Approximate values from a learned model (not simulated directly)

Within ML-r²SCAN, amorphous As44Si43Sr13 oxide (remark: a learned potential made the glass) is found to have a formation energy of -2.53 eV atom⁻¹.

Within ML-r²SCAN, FeSiWO6 in C2, no. 5 (calculated at 300 K) is found to have an isotope-pure lattice thermal conductivity (LTC) of 6.8 W/(m K).

β-Al0.5Ga1.5O3/β-Al0.75In0.5Ga0.75O3 on β-Al1.5In0.25Ga0.25O3(001) was studied in an ML model of a dielectric-dependent hybrid+SOC (remark: this method failed a lab check), where its CBO (second layer relative to the first layer) equals -0.41 eV.

Within an ML model of a dielectric-dependent hybrid+SOC, AgNbO3/KTaO3 on KNbO3(001) (remark: this method failed a lab check) is found to have a VBO (first layer relative to the second layer) of 0.85 eV.

Within ML-RPBE, the (110) surface of CaSeO4 in P-43m is found to have a CO adsorption energy (RPBE) of -0.33 eV.

MnTl2OF7 in R3 was studied in ML-r2SCAN+U, where its predicted band gap equals 0.79 eV.

Within ML-HSE06, a (001)-oriented surface of IrPTe in Pbca, no. 61 (from the bulk band edges) is found to have an IP of 5.44 eV.

V solute in Pt at 600 K was studied in ML-r²SCAN, where its ΔG_seg at grain boundaries equals 0.00 eV.

A (10-17)-oriented surface of ScHf7Tb8N16 in R-3m, no. 166 was studied in ML-r²SCAN, where its surface energy equals 1.57 J/m².

Within ML-HSE06, amorphous Si44La42Ta8Ti6 oxide (remark: a learned potential made the glass) is found to have a predicted gap with tail states of 5.12 eV.

Within an ML model of the study of adsorption in HSE06 (starting from r2SCAN's structures), a (100)-oriented surface of Rh2Sb3Bi in P2_1, no. 4 is found to have a HSE06 adsorption energy of N of 1.80 eV.

A (010)-oriented surface of GeN2S2O8F6 in P2_1/c, no. 14 was studied in ML-r²SCAN, where its surface energy equals 0.10 J/m².

Within ML-r2SCAN+rVV10 with HSE06 band edges, the 1L-SnSe2/In (101) interface (remark: this method failed a lab check) is found to have a Φ_Bn of 0.03 eV.

Within ML-r²SCAN, Al2Zn7Y3 in R-3m, no. 166 is found to have a formation energy per atom of -0.41 eV atom⁻¹.

Within ML-r2SCAN+U, MnK6Cl8 in Fm-3m, no. 225 (remark: without LO-TO splitting) is found to have a highest Γ-point phonon frequency of 217 cm⁻¹.

Within ML-r2SCAN+rVV10 with HSE06 band edges, an Ag antisite on the Br site (AgBr) in MgAg2Br4 in I-42m, no. 121 (in the growth limit that most favours this defect) (remark: further charges may be stable) is found to have a defect formation energy at mid-gap of 2.03 eV.

The (201) surface of La2W3O12 in P-421m (from the bulk band edges) was studied in ML-HSE06, where its IP equals 8.55 eV.

Cl solute in Ag at 600 K was studied in ML-r²SCAN, where its ΔG_seg at grain boundaries equals -0.49 eV.

a HfCd gate electrode on amorphous SiO2 was studied in ML-r²SCAN (remark: a learned potential made the glass; this method failed a lab check), where its metal gate effective work function equals 3.73 eV.

CoZr6Br10 in P-1, no. 2 was studied in ML-r2SCAN+rVV10 (remark: without LO-TO splitting), where its highest Γ-point phonon frequency equals 298 cm⁻¹.

Within ML-r²SCAN, Sc2YAcB4O12 in P4/nmm, no. 129 is found to have a predicted band gap of 4.74 eV.

Ni (001) deposited on SrVO3 (110) was studied in ML-r2SCAN+rVV10 (remark: this method failed a lab check), where its work of separation equals 1.77 J/m².

crystalline BeRe on amorphous ZrO2 was studied in ML-r²SCAN (remark: a learned potential made the glass; this method failed a lab check), where its metal gate effective work function equals 4.05 eV.

Au (111) deposited on NaCl (110) was studied in ML-r2SCAN+rVV10 (remark: this method failed a lab check), where its work of separation equals 0.48 J/m².